ML estimates for possibly hypothetical materials (not first-principles results):

* Ga(010)/1L ZrS2 junction: ML-r²SCAN+rVV10 energy per unit area to separate the interface into unrelaxed slabs 0.86 J/m^2
* NbTe4(110)/Zn2SnO4(100) [spinel (110)] interface: ML-r²SCAN+rVV10 (remark: this method failed a lab check) work of separation W_sep 0.76 J/m^2
* RaMg2As2 (space group Pnma): ML-r²SCAN+rVV10 mh* 0.69 m₀
* Ge1 Se2 Te1 (space group Pmn2_1): ML-r²SCAN+rVV10 shear modulus μ 14.2 GPa